Q: What does ML-r2SCAN+rVV10 give for ML TiS₃ contacted by Cu(100)?
A: The rigid work of separation is 1.5 J m⁻².

Task: estimate the ML model of the study of adsorption in HSE06 (starting from r2SCAN's structures) result for YTe₁₂(110) in Fm3̄m.
Answer: HSE06 adsorption energy of N 1.7 eV

Task: estimate the ML-r2SCAN result for glassy aluminum yttrium silicon strontium oxide (Y/(Al+Y+Si+Sr) = 0.34, Si/(Al+Y+Si+Sr) = 0.19, Sr/(Al+Y+Si+Sr) = 0.06) (remark: a learned potential made the glass).
Answer: formation energy -3.4 eV atom⁻¹

Q: What does ML-HSE06 with spin-orbit coupling where it matters, averaged at 300 K, over all directions give for LiZnInTe3 in C222?
A: The average effective mass of holes with the HSE06 hybrid functional is 0.6 m_e.

Task: estimate the ML-r2SCAN result for ZnMg₂Ge₃O₉ in C2/m.
Answer: G 64 GPa

Task: estimate the ML-r2SCAN result for V₅Si₃/GaN(0001̄).
Answer: interface energy E_int 2.2 J m⁻²

Q: What does ML-r2SCAN give for glassy hafnium tantalum zirconium oxide (Ta/(Hf+Ta+Zr) = 0.1, Zr/(Hf+Ta+Zr) = 0.07) (remark: a learned potential made the glass)?
A: The total dielectric constant (electronic + ionic) is 20.

Task: estimate the ML-r2SCAN+rVV10 with HSE06 band edges result for Ga₂O₃(0001) [R3̄c] deposited on LaVO₄(001) [P2₁/c], coincidence cell 2.
Answer: valence band offset (Ga₂O₃ relative to LaVO₄) 0.7 eV

Task: estimate the ML-r2SCAN+rVV10 result for an Ir₂Si(010) [Pnma]/ScAl₃(110) [Pm3̄m] stack (remark: this method failed a lab check).
Answer: work of separation 4.2 J m⁻²

Task: estimate the ML-r2SCAN+rVV10 result for Ga₂TeSe₄(310) in I4/m.
Answer: surface energy γ 0.4 J m⁻²

Q: What does ML-r2SCAN give for TiMg₃O₃N in P4/mmm?
A: The G is 153 GPa.

Task: estimate the ML-r2SCAN+rVV10 with HSE06 band edges result for F substituting for Se (F_Se) in VAg₃Se₃S in R3m (under the most favorable growth conditions for the defect) (remark: further charges may be stable).
Answer: defect formation energy at mid-gap 1.5 eV

Task: estimate the ML-r2SCAN+rVV10 result for PdKTe in P4/nmm.
Answer: compression modulus 30 GPa

Task: estimate the ML-r2SCAN+rVV10 result for Al₃PAs₂(010) in Imm2.
Answer: surface energy γ 1.0 J m⁻²

Task: estimate the ML-r2SCAN with hybrid band edges result for the Si₀.₈Ta₀.₂O₂.₁/ML MoSe₂ interface (remark: a learned potential made the glass; this method failed a lab check).
Answer: electron barrier height 1.7 eV

Task: estimate the ML-r2SCAN+rVV10 result for K₃MoOS₄H in Pmn2₁ (remark: without LO-TO splitting).
Answer: highest optical phonon frequency at Γ 2849 cm^-1

Q: What does ML-HSE06 give for Ba3MnRu2O9 in P63/mmc?
A: The estimated electronic band gap is 1.7 eV.

Task: estimate the ML-r2SCAN+rVV10 with HSE06 band edges result for BaS(100) [Fm3̄m] deposited on InGaAs₂(100) [P4̄m2] [zincblende (110)].
Answer: valence band offset (BaS relative to InGaAs₂) -1.5 eV

Q: What does ML-r2SCAN give for PbBi₆TlLa₄Sr₄C₄ in Fm3̄m?
A: The G is 25 GPa.

Task: estimate the ML-r2SCAN result for crystalline Ta₃TlC₄/ZrO₂, interfacial oxygen 2 nm⁻² (remark: a learned potential made the glass; this method failed a lab check).
Answer: eWF 4.5 eV

Q: What does ML-r2SCAN+U give for Cu3Al4ZrO12 in Im-3?
A: The estimated electronic band gap is 0.0 eV.

Task: estimate the ML-r2SCAN result for Rb₆Y₄NiGe₂Pd₄(102) in P2.
Answer: surface energy γ 0.3 J m⁻²

Task: estimate the ML-HSE06+SOC result for the junction between Al₀.₁₈₇₅Ga₀.₈₁₂₅P₀.₈₇₅Sb₀.₁₂₅ and Al₀.₁₂₅Ga₀.₈₇₅As₀.₈₇₅P₀.₁₂₅ (substrate: GaAs(001)) (remark: this method failed a lab check).
Answer: conduction band offset (Al₀.₁₂₅Ga₀.₈₇₅As₀.₈₇₅P₀.₁₂₅ relative to Al₀.₁₈₇₅Ga₀.₈₁₂₅P₀.₈₇₅Sb₀.₁₂₅) 0.1 eV

Q: What does ML-r2SCAN+U give for UBrClO(001) in Pbam?
A: The valence band maximum below the vacuum level is 6.5 eV.

Q: What does ML-optB86b-vdW give for V₈S₉(0001) in R3m?
A: The work function is 5.0 eV.

Q: What does ML-r2SCAN give for TeAgOS in P4/nmm?
A: The G is 21 GPa.

Task: estimate the ML-r2SCAN result for AlGeTaO₆(130) in Pbcn.
Answer: valence band maximum below the vacuum level 7.6 eV

Task: estimate the ML-r2SCAN+rVV10 with HSE06 band edges result for the ScAl₃(110) [Pm3̄m]/SnTe(110) [Fm3̄m] contact (remark: this method failed a lab check).
Answer: electron injection barrier 0.2 eV

Q: What does ML-r2SCAN give for the (010) surface of PrP3O9 in C2221 (from the bulk band edges) (remark: 4f levels left out)?
A: The valence band maximum below the vacuum level is 10.2 eV.

Task: estimate the ML-r2SCAN+rVV10, quasi-harmonic to first order result for Tl2ZrI6 in R-3.
Answer: r²SCAN orientation-averaged coefficient of linear thermal expansion at 300 K 26 ppm/K

Task: estimate the ML-r2SCAN+rVV10 with HSE06 band edges result for ML BiOI contacted by PdBi₂ (remark: this method failed a lab check).
Answer: electron injection barrier -0.5 eV

Task: estimate the ML-r2SCAN result for SnGa₂Ca₃Si in Imm2.
Answer: formation energy per atom -0.6 eV atom⁻¹